A fitted model's guesses:

ML-HSE run on CoNaO4Ta (space group P4_122) finished: ε_inf = 3.6